At the ML-HSE06 + spin-orbit coupling level, the In0.5Ga0.5As0.5P0.5/GaAs0.8125P0.1875 heterojunction, strained to ZnSe0.5625Te0.4375 (001) (remark: this method failed a lab check) shows an Ev(In0.5Ga0.5As0.5P0.5) - Ev(GaAs0.8125P0.1875) of -0.24 eV. At the ML-HSE06 + spin-orbit coupling level, the AlAs0.3125P0.6875/AlP heterojunction, strained to Al0.5625Ga0.4375P (001) (remark: this method failed a lab check) shows an Ev(AlAs0.3125P0.6875) - Ev(AlP) of 0.29 eV. According to ML-HSE06 + spin-orbit coupling, the In0.1875Al0.8125P/Al0.3125Ga0.6875As heterojunction, strained to InP (001) (remark: this method failed a lab check) has an Ev(In0.1875Al0.8125P) - Ev(Al0.3125Ga0.6875As) of -0.58 eV. According to ML-HSE06 + spin-orbit coupling, CdSe/Hg0.1875Cd0.8125Se on GaSb(110) (remark: this method failed a lab check) has an Ev(CdSe) - Ev(Hg0.1875Cd0.8125Se) of -0.12 eV. According to ML-HSE06 + spin-orbit coupling, the In0.8125Al0.1875Sb/In0.0625Ga0.9375Sb heterojunction, strained to AlP0.125Sb0.875 (001) (remark: this method failed a lab check) has an Ev(In0.8125Al0.1875Sb) - Ev(In0.0625Ga0.9375Sb) of 0.15 eV. At the ML-HSE06 + spin-orbit coupling level, the InAs0.1875P0.8125/Al0.1875Ga0.8125As0.3125Sb0.6875 heterojunction, strained to InP (001) (remark: this method failed a lab check) shows an Ev(InAs0.1875P0.8125) - Ev(Al0.1875Ga0.8125As0.3125Sb0.6875) of -0.82 eV. At the ML-HSE06 + spin-orbit coupling level, the AlP/ZnTe heterojunction, strained to GaAs (001) (remark: this method failed a lab check) shows an Ev(AlP) - Ev(ZnTe) of -1.17 eV. At the ML-HSE06 + spin-orbit coupling level, In0.3125Ga0.6875As/In0.75Al0.25P on InP(001) (remark: this method failed a lab check) shows an Ev(In0.3125Ga0.6875As) - Ev(In0.75Al0.25P) of 0.56 eV. According to ML-HSE06 + spin-orbit coupling, the GaAs/In0.1875Al0.0625Ga0.75As heterojunction, strained to In0.25Al0.75As (001) (remark: this method failed a lab check) has an Ev(GaAs) - Ev(In0.1875Al0.0625Ga0.75As) of 0.09 eV. At the ML-HSE06 + spin-orbit coupling level, the MgS/In0.875Al0.125P heterojunction, strained to ZnS0.375Te0.625 (110) (remark: this method failed a lab check) shows an Ev(MgS) - Ev(In0.875Al0.125P) of -1.92 eV. At the ML-HSE06 + spin-orbit coupling level, Zn0.9375Mg0.0625Se/GaAs0.9375Sb0.0625 on Si0.375Ge0.625(001) (remark: this method failed a lab check) shows an Ev(Zn0.9375Mg0.0625Se) - Ev(GaAs0.9375Sb0.0625) of -1.08 eV. At the ML-HSE06 + spin-orbit coupling level, the InP0.5625Sb0.4375/Al0.375Ga0.625As0.0625Sb0.9375 heterojunction, strained to InAs (001) (remark: this method failed a lab check) shows an Ev(InP0.5625Sb0.4375) - Ev(Al0.375Ga0.625As0.0625Sb0.9375) of -0.18 eV. At the ML-HSE06 + spin-orbit coupling level, the GaAs/In0.125Al0.4375Ga0.4375P heterojunction, strained to Al0.0625Ga0.9375As (001) (remark: this method failed a lab check) shows an Ev(GaAs) - Ev(In0.125Al0.4375Ga0.4375P) of 0.60 eV. At the ML-HSE06 + spin-orbit coupling level, the GaAs0.125Sb0.875/In0.875Ga0.125As0.4375P0.5625 heterojunction, strained to InAs (001) (remark: this method failed a lab check) shows an Ev(GaAs0.125Sb0.875) - Ev(In0.875Ga0.125As0.4375P0.5625) of 0.62 eV. According to ML-HSE06 + spin-orbit coupling, Al0.1875Ga0.8125Sb/GaAs0.25Sb0.75 on InP(110) (remark: this method failed a lab check) has an Ev(Al0.1875Ga0.8125Sb) - Ev(GaAs0.25Sb0.75) of 0.15 eV. According to ML-HSE06 + spin-orbit coupling, the In0.5Ga0.5Sb/In0.5625Ga0.4375As0.75Sb0.25 heterojunction, strained to GaSb (001) (remark: this method failed a lab check) has an Ev(In0.5Ga0.5Sb) - Ev(In0.5625Ga0.4375As0.75Sb0.25) of 0.46 eV. According to ML-HSE06 + spin-orbit coupling, the In0.6875Ga0.3125As/In0.8125Al0.0625Ga0.125As0.9375Sb0.0625 heterojunction, strained to GaAs (001) (remark: this method failed a lab check) has an Ev(In0.6875Ga0.3125As) - Ev(In0.8125Al0.0625Ga0.125As0.9375Sb0.0625) of -0.11 eV. According to ML-HSE06 + spin-orbit coupling, the ZnTe/MgSe heterojunction, strained to InP (001) (remark: this method failed a lab check) has an Ev(ZnTe) - Ev(MgSe) of 1.97 eV. At the ML-HSE06 + spin-orbit coupling level, the In0.25Ga0.75N/ZnO heterojunction, strained to GaN (0001) (remark: this method failed a lab check) shows an Ev(In0.25Ga0.75N) - Ev(ZnO) of 0.17 eV. At the ML-HSE06 + spin-orbit coupling level, the Zn0.375Mg0.625Se0.625Te0.375/In0.625Al0.375As heterojunction, strained to CdTe (001) (remark: this method failed a lab check) shows an Ev(Zn0.375Mg0.625Se0.625Te0.375) - Ev(In0.625Al0.375As) of -0.72 eV. According to ML-HSE06 + spin-orbit coupling, Si/Si0.96875Ge0.03125 on Si0.5Ge0.5(001) (remark: this method failed a lab check) has an Ev(Si) - Ev(Si0.96875Ge0.03125) of -0.02 eV. At the ML-HSE06 + spin-orbit coupling level, In0.1875Al0.8125As/In0.25Ga0.75As on InP(001) (remark: this method failed a lab check) shows an Ev(In0.1875Al0.8125As) - Ev(In0.25Ga0.75As) of -0.44 eV. At the ML-HSE06 + spin-orbit coupling level, In0.1875Al0.8125Sb/In0.0625Al0.6875Ga0.25Sb on GaSb(001) (remark: this method failed a lab check) shows an Ev(In0.1875Al0.8125Sb) - Ev(In0.0625Al0.6875Ga0.25Sb) of -0.02 eV. At the ML-HSE06 + spin-orbit coupling level, the In0.125Al0.375Ga0.5P/AlAs0.75P0.25 heterojunction, strained to GaAs (001) (remark: this method failed a lab check) shows an Ev(In0.125Al0.375Ga0.5P) - Ev(AlAs0.75P0.25) of 0.09 eV. At the ML-HSE06 + spin-orbit coupling level, the In0.75Ga0.25As/In0.125Ga0.875As0.625Sb0.375 heterojunction, strained to GaSb (001) (remark: this method failed a lab check) shows an Ev(In0.75Ga0.25As) - Ev(In0.125Ga0.875As0.625Sb0.375) of -0.34 eV. At the ML-HSE06 + spin-orbit coupling level, the ZnS0.6875Te0.3125/Zn0.375Cd0.625S0.9375Se0.0625 heterojunction, strained to GaAs (001) (remark: this method failed a lab check) shows an Ev(ZnS0.6875Te0.3125) - Ev(Zn0.375Cd0.625S0.9375Se0.0625) of 0.93 eV. According to ML-HSE06 + spin-orbit coupling, the Si/Al0.0625Ga0.9375As heterojunction, strained to Si0.75Ge0.25 (001) (remark: this method failed a lab check) has an Ev(Si) - Ev(Al0.0625Ga0.9375As) of -0.37 eV. According to ML-HSE06 + spin-orbit coupling, the AlAs0.8125Sb0.1875/In0.625Al0.0625Ga0.3125As0.625P0.375 heterojunction, strained to GaAs (110) (remark: this method failed a lab check) has an Ev(AlAs0.8125Sb0.1875) - Ev(In0.625Al0.0625Ga0.3125As0.625P0.375) of -0.18 eV. At the ML-HSE06 + spin-orbit coupling level, the Si0.9375Ge0.0625/Si0.6875Ge0.1875Sn0.125 heterojunction, strained to Si (001) (remark: this method failed a lab check) shows an Ev(Si0.9375Ge0.0625) - Ev(Si0.6875Ge0.1875Sn0.125) of -0.59 eV. According to ML-HSE06 + spin-orbit coupling, the Si0.25Ge0.75/Si0.75Ge0.25 heterojunction, strained to AlAs0.8125Sb0.1875 (001) (remark: this method failed a lab check) has an Ev(Si0.25Ge0.75) - Ev(Si0.75Ge0.25) of 0.27 eV. At the ML-HSE06 + spin-orbit coupling level, Hg0.1875Cd0.8125S/In0.3125Ga0.6875As0.125P0.875 on Zn0.125Cd0.875Se(001) (remark: this method failed a lab check) shows an Ev(Hg0.1875Cd0.8125S) - Ev(In0.3125Ga0.6875As0.125P0.875) of -0.95 eV. At the ML-HSE06 + spin-orbit coupling level, AlAs0.25P0.75/AlP on Si0.5Ge0.5(001) (remark: this method failed a lab check) shows an Ev(AlAs0.25P0.75) - Ev(AlP) of 0.10 eV.